Approximate values from a learned model (not simulated directly):

## tetragonal La3Te4 in #139
ML-DFT (r2SCAN) results
Drude plasma frequency: 2.78 eV